Calculated results with some random noise added

Task: estimate the approximate HSE06 result for the S-on-O substitution and a vacancy left by a missing O atom on neighbouring sites in β-Ga2O3.
Answer: complex binding energy, S_O(+2) + v_O(+2) → S_O–v_O(+4) -0.34 eV

Q: What does approximate HSE06 give for Si on the B site next to a missing N atom in cubic BN (remark: v_N can rearrange into a lower defect)?
A: The neutral complex dissociation energy is 5.54 eV.

Task: estimate the approximate HSE06 result for O at a S site paired with Ti substituting for Mo in bulk 2H-MoS2.
Answer: fixed-charge binding energy for O_S(0) + Ti_Mo(-1) → O_S–Ti_Mo(-1) 0.39 eV

Q: What does approximate HSE06 give for a nearest-neighbor pair of tungsten on the hafnium site and a F_O substitution in Hf0.5Zr0.5O2 in hafnia's polar orthorhombic form, with Hf and Zr in alternate (001) planes?
A: The neutral binding energy is 0.61 eV.

Q: What does approximate HSE06 give for a single O vacancy in the first coordination shell of a single O vacancy in sinoite (Si2N2O)?
A: The complex binding energy for total charge -1 is 0.76 eV.

Task: estimate the approximate HSE06 result for Hf substituting for Al and the Zn_Al substitutional defect on neighbouring sites in α-Al2O3 (remark: Hf_Al–Zn_Al(-2) is lower with its parts further apart).
Answer: fixed-charge binding energy (q = -2) -0.13 eV

Task: estimate the approximate HSE06 result for B at a C site beside As at a Si site in 4H-SiC.
Answer: fixed-charge binding energy for As_Si(+1) + B_C(0) → As_Si–B_C(+1) 0.8 eV

Task: estimate the approximate HSE06 result for Ga on As's site next to Sn on Ga's site in zinc-blende GaAs (remark: Ga_As–Sn_Ga(-1) can rearrange into a lower defect).
Answer: energy lowering upon pairing, Ga_As(-2) + Sn_Ga(+1) → Ga_As–Sn_Ga(-1) 1.16 eV

Task: estimate the approximate HSE06 result for Mn occupying one Ga site immediately neighbouring Al on the Ga sublattice in wurtzite GaN [P63mc].
Answer: fixed-charge binding energy for Al_Ga(0) + Mn_Ga(+2) → Al_Ga–Mn_Ga(+2) -0.02 eV

Q: What does approximate HSE06 give for a vacancy on the N site beside an Al vacancy in wurtzite AlN (remark: v_Al can rearrange into a lower defect)?
A: The binding energy (positive if they attract) (v_Al(0) + v_N(+1) → v_Al–v_N(+1)) is 2.49 eV.

Q: What does approximate HSE06 give for Mg on Ti's site next to interstitial H in rutile TiO2 (remark: sensitive to the host's soft mode; the host may rearrange around Mg_Ti–H_i(+1))?
A: The complex binding energy for total charge +1 is 0.2 eV.

Q: What does approximate HSE06 give for the Na_Cu-Na_Cu complex in cuprite (Cu2O)?
A: The binding energy of the complex formed via Na_Cu(0) + Na_Cu(0) → Na_Cu–Na_Cu(0) is 0.19 eV.